AlAs0.375Sb0.625/Al0.0625Ga0.9375As0.0625Sb0.9375 on InAs(001) / ML-HSE06 with spin–orbit coupling / predicted band gap Eg of the second layer 0.613 eV
Ga4PtPdSr2 [No. 38] / ML-r²SCAN / average sound speed v_avg 2.16 km s⁻¹
Bi3Sr12O4 [No. 204] / ML-r2SCAN+rVV10 / root mean square (RMS) electron velocity on the Fermi surface 3.81 ×10⁵ m/s
Ga2CaAs2 [No. 194] / ML-r2SCAN with spin–orbit coupling / hole-band spin splitting 0.00 meV